Estimates for ideal, clean interfaces

Q: What does ML-r2SCAN+rVV10 give for the TiN(110)–Ca(001) interface (remark: this method has passed no lab check, and failed one on pairs that react)?
A: The work of separation (WoS) is 2.5 J m⁻².

Task: estimate the ML-r2SCAN+rVV10 result for a film of corundum-type Cr2O3(01-12) on hexagonal GaN(11-20).
Answer: work of interfacial separation 3.1 J m⁻²

Task: estimate the ML-r2SCAN+rVV10 result for a film of cubic BeS(110) on tetragonal ZnF2(101).
Answer: work of interfacial separation 1.5 J m⁻²

Q: What does ML-r2SCAN+rVV10 give for P63/mmc Pt2Si3(10-10) on Pnma SrRuO3(010)?
A: The work of interfacial separation is 2.2 J m⁻².

Task: estimate the ML-r2SCAN+rVV10 result for a film of hexagonal AlN(0001)B on trigonal Ge2As2Te5(0001).
Answer: work of interfacial separation 0.8 J m⁻²